Estimates for ideal, clean interfaces

orthorhombic PtSi(011)/α-V3S(110) stack
functional: ML-estimated r2SCAN+rVV10
work of separation: 2.86 J/m2

rhombohedral Sb2Te3(0001)/rhombohedral Ga2O3(01-12) stack
functional: ML-estimated r2SCAN+rVV10
work of separation: 0.4 J/m2

Pm-3m Fe4N(111) on Cmc21 Si2N2O(110)
functional: ML-estimated r2SCAN+rVV10
remark: this method failed a lab check: work of separation
work of separation: 2.61 J/m2

F-43m TiPtGe(100) on Amm2 BaTiO3(100)
functional: ML-estimated r2SCAN+rVV10
work of separation: 1.48 J/m2

Na(110) on an antifluorite-structured Li2O(110) substrate
functional: ML-estimated r2SCAN+rVV10
remark: this method failed a lab check: a work of adhesion's change between two substrates
work of separation: 0.4 J/m2

hexagonal CuS(0001)/tetragonal Sr3Ti2O7(001) stack
functional: ML-estimated r2SCAN+rVV10
remark: this method failed a lab check: work of separation
work of separation: 0.8 J/m2

monoclinic ZrTe3(001)/tetragonal Sn(100) stack
functional: ML-estimated r2SCAN+rVV10
work of separation: 0.54 J/m2

Be(0001) on a rock salt-structured NaCl(110) substrate
functional: ML-estimated r2SCAN+rVV10
remark: this method failed a lab check: a work of adhesion's change between two substrates
work of separation: 0.41 J/m2

Cmc21 Ge2ON2(010) on Fm-3m Ar(110)
functional: ML-estimated r2SCAN+rVV10
work of separation: 0.14 J/m2

Im-3m Li(110) on I4/mmm Ca4Bi2O(001)
functional: ML-estimated r2SCAN+rVV10
remark: this method failed a lab check: work of separation
work of separation: 0.66 J/m2

hexagonal YGa2(0001)/monoclinic Nb2Se3(10-1) stack
functional: ML-estimated r2SCAN+rVV10
work of separation: 2.08 J/m2

Pnnm NiSb2(010) on I41/a BaWO4(101)
functional: ML-estimated r2SCAN+rVV10
remark: this method failed a lab check: work of separation
work of separation: 0.36 J/m2

tetragonal CoSn2(110)/rhombohedral Ni3C(10-14) stack
functional: ML-estimated r2SCAN+rVV10
work of separation: 3.38 J/m2

trigonal TiSe2(0001)/WC-type MoP(0001) stack
functional: ML-estimated r2SCAN+rVV10
work of separation: 2.35 J/m2

cubic LaPt2(100)/orthorhombic AlInN2(100) [wurtzite (11-20)] stack
functional: ML-estimated r2SCAN+rVV10
remark: this method failed a lab check: work of separation
work of separation: 2.59 J/m2

fcc Pt(111)/cubic SrTl(100) stack
functional: ML-estimated r2SCAN+rVV10
work of separation: 3.17 J/m2

CsCl-type HoHg(100)/rhombohedral MgCN2(11-20) stack
functional: ML-estimated r2SCAN+rVV10
remark: this method failed a lab check: work of separation
work of separation: 1.37 J/m2

fergusonite GdNbO4(110)/rhombohedral B6As(01-12) stack
functional: ML-estimated r2SCAN+rVV10
work of separation: 1.84 J/m2

cubic ScPt3(111)/rhombohedral MoS2(0001) stack
functional: ML-estimated r2SCAN+rVV10
remark: this method failed a lab check: work of separation
work of separation: 1.33 J/m2

C49 ZrSi2(021)/rhombohedral Sb2Te2Se(0001) stack
functional: ML-estimated r2SCAN+rVV10
remark: this method failed a lab check: work of separation
work of separation: 0.48 J/m2

R-3 ZnGeO3(0001) on P63/mmc AgCoO2(0001)
functional: ML-estimated r2SCAN+rVV10
work of separation: 1.25 J/m2

hexagonal NbAu2(10-10)/orthorhombic HfSi2(021) stack
functional: ML-estimated r2SCAN+rVV10
work of separation: 3.63 J/m2

orthorhombic Co2Si(100)/orthorhombic NaAlF4(010) stack
functional: ML-estimated r2SCAN+rVV10
remark: this method failed a lab check: work of separation
work of separation: 0.56 J/m2

α-Ga(001)/monoclinic As2S3(010) stack
functional: ML-estimated r2SCAN+rVV10
remark: this method failed a lab check: work of separation
work of separation: 0.39 J/m2